Formula & Space group & Functional & Estimated E$_g$ [eV] \\
\hline
B$_3$Li$_2$NO$_4$ & P1 & ML-HSE06 & 7.7 \\